Within an ML model of a dielectric-dependent hybrid + spin-orbit coupling, the KTaxNb1−xO3 (x = 0.25)/SrSnO3 heterojunction (substrate: Ba0.5Ca0.5HfO3(001)) (remark: this method failed a lab check) is found to have a VBM of the first layer relative to the second layer of 0.77 eV.
Within ML-HSE06 + spin-orbit coupling, the GaSb/GaAs heterojunction (substrate: InP(001)) (remark: this method failed a lab check) is found to have a VBM of the first layer relative to the second layer of 0.67 eV.
the ordered Ba0.5Ca0.5YF5(001) surface [Cc, no. 9] was studied in ML-r2SCAN+rVV10, where its ionization energy equals 7.92 eV.
Within ML-LDA, Al3Si (aluminum silicide) [Pm-3m, no. 221] is found to have an enthalpy of formation of 0.09 eV/atom.
Na3Bi3TiS8 (sodium bismuth titanium sulfide) [R-3m, no. 166] was studied in ML-HSE06, where its high-frequency dielectric constant ε∞ equals 7.80.
Within ML-r2SCAN+rVV10, amorphous Sr61Hf39 oxynitride with 20% N (remark: a learned potential made the glass) is found to have an E_form of -2.97 eV/atom.
amorphous zinc magnesium gallium indium oxide (Mg/(Zn+Mg+Ga+In) = 0.42, Ga/(Zn+Mg+Ga+In) = 0.08, In/(Zn+Mg+Ga+In) = 0.07) was studied in ML-r2SCAN+rVV10 (remark: a learned potential made the glass), where its E_form equals -2.12 eV/atom.
amorphous Al–Ge–S (22 at.% Al, 13 at.% Ge and 65 at.% S) was studied in ML-r2SCAN+D3 (remark: a learned potential made the glass), where its predicted gap without tail states equals 2.52 eV.
BiGaO3/SrZr0.5Sn0.5O3 on LSAT(001) was studied in an ML model of a dielectric-dependent hybrid + spin-orbit coupling (remark: this method failed a lab check), where its CBM of the second layer relative to the first layer equals 2.12 eV.
Within ML-HSE06, a (010) slab of LiTlThS3 (lithium thallium thorium sulfide) [Cmcm, no. 63] (from the bulk band edges) is found to have an ionization energy of 5.40 eV.
the Nb-V-Ru compound NbV3Ru4 [P4/mmm, no. 123] was studied in ML-r2SCAN, where its B0 equals 252 GPa.
botallackite (Cu2(OH)3Cl) was studied in ML-r2SCAN+U, where its electron band mass equals 6.2 mₑ.
BeSiP2 [Pna2_1, no. 33] was studied in ML-G0W0 with spin-orbit coupling, where its predicted E_gap equals 2.22 eV.
the ordered Ba2Zn0.5Hg0.5Rh3(11-23) surface [R-3m, no. 166] was studied in ML-r2SCAN, where its surface energy γ equals 0.83 J m-2.
Within ML-r2SCAN, the (911) surface of CaMoO3 [Imma] is found to have a surface energy γ of 1.41 J m-2.
The (111) surface of SrNd2Te4 [P2/m] was studied in ML-r2SCAN+rVV10 (remark: 4f levels left out), where its ionization energy equals 5.09 eV.